A fitted model's guesses (not first-principles results):

Crystal	Symmetry	Method	low-frequency dielectric constant
rubidium cobalt neptunium oxide Rb2CoNp3O12	R-3m, rhombohedral	ML-r2SCAN and HSE06	13.8
aluminium niobate	I41md, tetragonal	ML-r2SCAN and PBEsol	55.2
CdZnSe2	Cm	ML-r2SCAN and r2SCAN+rVV10	9.7
K2CuH2F8	P21/c, monoclinic	ML-DFT-r2SCAN	5.22
Ba5CaS6	C2/m	ML-r2SCAN and r2SCAN+rVV10	13.8
potassium iron oxide K6Fe2O5	Pmna, orthorhombic	ML-r2SCANh	8.8
lithium iron scandium oxide Li5Fe3Sc2O10	P1, triclinic	ML-r2SCAN+U, with HSE06's ε∞	24.1
Sr3Mg2O2N2	R-3m, rhombohedral	ML-DFT-HSE06	17.3
hafnium aluminum gallium oxide Hf3Al2Ga4O15	I4, tetragonal	ML-r2SCANh	14.2
Mg2CO4	Fd-3m, cubic	ML-r2SCAN+U, with HSE06's ε∞	7.3
Li2In2Si2Te3Se6	Cmm2	ML-DFT-r2SCAN	10.8
Gd2TiS5	P21/c	ML-r2SCAN and HSE06	21.0
beryllium chromium protactinium oxide BeCr2PaO6	P1, triclinic	ML-r2SCAN+U and HSE06	15.7
Er2U3Pa3Bi2O21	P1	ML-DFT-r2SCAN	32.2
KFe(HPO3)2	P63mc, hexagonal	ML-r2SCAN+U and HSE06	7.6
GeB31CN31	R3m, rhombohedral	ML-DFT-r2SCAN	7.9